Formula & Symmetry & Functional & Total (electronic + ionic) dielectric constant \\
\hline
barium hexafluoroantimonate & P3m1 & ML-r2SCAN and r2SCAN+rVV10 & 5.34 \\
chromium zirconium titanium oxide CrZrTiO$_{6}$ & P6$_{3}$ & ML-r2SCAN+U, with HSE06's ε∞ & 70 \\
SrGaSiH & P3m1 & ML-r2SCAN & 18.7 \\
aluminum indium gallium arsenide Al$_{4}$In$_{2}$Ga$_{3}$As$_{9}$ & Pc & ML-r2SCANh & 11.6 \\
lithium tetrachlorogallate & P2$_{1}$/c & ML-r2SCAN and r2SCAN+rVV10 & 5.60 \\
CZTS & Pmn2$_{1}$ & ML-r2SCANh & 10.1 \\
yttrium zinc sulfide Y$_{4}$ZnS$_{7}$ & Cm & ML-r2SCAN & 25.7 \\
lithium phosphate & P$\bar{4}$3n & ML-r2SCANh & 5.27 \\
aluminum tungsten oxide AlW$_{2}$O$_{6}$ & P2$_{1}$/c & ML-r2SCANh & 20.6 \\
pyrochlore calcium pyroantimonate & - & ML-r2SCAN & 11.8 \\
HfV2Se4 & Cm & ML-r2SCAN and PBEsol+U & 17.5 \\
Ag$_{6}$GeWS$_{8}$ & P2$_{1}$/c & ML-r2SCAN & 8.6 \\
CsAsS3 & Immm & ML-r2SCAN and r2SCAN+rVV10 & 6.11 \\
iron(III) niobate & I4$_{1}$md & ML-r2SCAN+U, with HSE06's ε∞ & 93 \\
barium calcium oxide Ba$_{4}$CaO$_{5}$ & I4/m & ML-r2SCAN & 52.9 \\
Ba2SbBr & R-3m & ML-HSEsol & 13.9 \\
SeO3 & R-3c & ML-HSE06 & 21.4 \\
BaCaV$_{2}$Sn$_{2}$O$_{10}$ & C2/m & ML-r2SCAN & 17.9 \\
Sn$_{5}$TeS$_{4}$ & Cmc2$_{1}$ & ML-r2SCAN & 28.9 \\
sodium zinc silver oxide NaZn$_{4}$Ag$_{7}$O$_{8}$ & P1 & ML-r2SCAN & 11.3 \\
scandium cadmium mercury oxide Sc$_{2}$CdHgO$_{4}$ & P6$_{3}$/mmc & ML-r2SCAN & 17.4 \\
MgGa$_{2}$TeSe$_{3}$ & P4$_{2}$nm & ML-r2SCAN and r2SCAN+rVV10 & 9.0 \\
Li$_{6}$Mn$_{2}$ON$_{2}$S & Pc & ML-r2SCAN & 12.5 \\
Na2CuO2 & I4/mmm & ML-r2SCAN+U+rVV10 and HSE06 & 6.32 \\